# Approximate values from a learned model (not first-principles results)

BiTi$_{8}$O$_{7}$ (010)/FeRh (110), coincidence cell 3 | ML-r2SCAN+rVV10 | Φ(BiTi$_{8}$O$_{7}$) − Φ(FeRh): -1.69 eV
TiN (100)/Ga (100) | ML-r2SCAN+rVV10 | Φ(TiN) − Φ(Ga): -1.59 eV
P21/m TaSe3(10-1) on Pm-3m NbO(100) | ML-r2SCAN+rVV10 | Φ(TaSe$_{3}$) − Φ(NbO): 1.89 eV
CuAl (11$\bar{2}$)/LaCuO$_{3}$ (11$\bar{2}$0) | ML-r2SCAN+rVV10 | Φ(CuAl) − Φ(LaCuO$_{3}$): -1.77 eV
Ta (110)/Ta$_{2}$AlC (0001), coincidence cell 2 | ML-r2SCAN+rVV10 | Φ(Ta) − Φ(Ta$_{2}$AlC): -0.09 eV
PtCoO$_{2}$ (0001)/LaRu$_{2}$ (110), coincidence cell 3 | ML-r2SCAN+rVV10 | Φ(PtCoO$_{2}$) − Φ(LaRu$_{2}$): 2.12 eV
ZrAl$_{3}$ (001)/Ba$_{2}$Nb$_{5}$O$_{9}$ (001) | ML-r2SCAN+rVV10 | Φ(ZrAl$_{3}$) − Φ(Ba$_{2}$Nb$_{5}$O$_{9}$): 1.24 eV
CoAl (110)/HfC (100) | ML-r2SCAN+rVV10 | Φ(CoAl) − Φ(HfC): 0.79 eV
Co$_{2}$FeAl (111)/NbGa$_{3}$ (001) | ML-r2SCAN+rVV10 | Φ(Co$_{2}$FeAl) − Φ(NbGa$_{3}$): -0.36 eV
Ti$_{3}$SiC$_{2}$ (0001)/PdGa (100) | ML-r2SCAN+rVV10 | Φ(Ti$_{3}$SiC$_{2}$) − Φ(PdGa): 0.28 eV
Ag (110)/PdGa (100) | ML-r2SCAN+rVV10 | Φ(Ag) − Φ(PdGa): -0.29 eV
Cmc21 WP2(010) on Fd-3m MgCu2(111) | ML-r2SCAN+rVV10 | Φ(WP$_{2}$) − Φ(MgCu$_{2}$): 0.64 eV
Nb$_{3}$Au (110)/TiAl (110) | ML-r2SCAN+rVV10 | Φ(Nb$_{3}$Au) − Φ(TiAl): 0.05 eV
NiAs (10$\bar{1}$0)/TaC (100) | ML-r2SCAN+rVV10 | Φ(NiAs) − Φ(TaC): 1.45 eV
V$_{2}$AlC (0001)/Y$_{5}$Si$_{3}$ (10$\bar{1}$0) | ML-r2SCAN+rVV10 | Φ(V$_{2}$AlC) − Φ(Y$_{5}$Si$_{3}$): 1.39 eV
Fm-3m Pt(111) on P42/mnm CrO2(110) | ML-r2SCAN+rVV10 | Φ(Pt) − Φ(CrO$_{2}$): -0.28 eV
Pm-3m YMg(100) on Im-3m Mo(100) | ML-r2SCAN+rVV10 | Φ(YMg) − Φ(Mo): -0.86 eV
Fm-3m HfC(100) on P63/mmc Ti2AlC(0001) | ML-r2SCAN+rVV10 | Φ(HfC) − Φ(Ti$_{2}$AlC): -0.62 eV
ScS (100)/NdMg$_{2}$ (100), coincidence cell 4 | ML-r2SCAN+rVV10 | Φ(ScS) − Φ(NdMg$_{2}$): -0.49 eV
Fm-3m ThGe(100) on C2/m NbAs2(20-1) | ML-r2SCAN+rVV10 | Φ(ThGe) − Φ(NbAs$_{2}$): -1.23 eV
Ir (111)/HfW$_{2}$ (111) | ML-r2SCAN+rVV10 | Φ(Ir) − Φ(HfW$_{2}$): 0.66 eV
YbIn (110)/A15 W (100) | ML-r2SCAN+rVV10 | Φ(YbIn) − Φ(W): -1.46 eV
YAg (110)/Sr$_{2}$Nb$_{5}$O$_{9}$ (001) | ML-r2SCAN+rVV10 | Φ(YAg) − Φ(Sr$_{2}$Nb$_{5}$O$_{9}$): 0.29 eV
FePt (001)/Cu (110), coincidence cell 2 | ML-r2SCAN+rVV10 | Φ(FePt) − Φ(Cu): 0.08 eV